Machine-learning estimates, not calculations

According to estimated r2SCAN+rVV10, hexagonal MnAs(10-10)/orthorhombic Cu<sub>2</sub>SnTe<sub>3</sub>(121) has a W<sub>sep</sub> of 1 J/m2.
According to estimated r2SCAN+rVV10, Im-3m Fe(111) on Pnma PdSi(101) has a W<sub>sep</sub> of 4 J/m2.
According to estimated r2SCAN+rVV10, hexagonal VB<sub>2</sub>(10-12)/rhombohedral NiS(11-20) has a W<sub>sep</sub> of 3.3 J/m2.
At the estimated r2SCAN+rVV10 level, monoclinic NbAs<sub>2</sub>(001)/rhombohedral MgPdF<sub>6</sub>(01-12) (remark: this method failed a lab check: work of separation) shows a W<sub>sep</sub> of 4.7 J/m2.